Calculated results with some random noise added

When an Y–Sr defect pair (Y_Hf–Sr_Hf) in hafnia (HfO2) [Pca21] is calculated with approximate HSE, the binding energy Eb for Fermi energy at mid-gap (energy released on pairing) is -0.65 eV.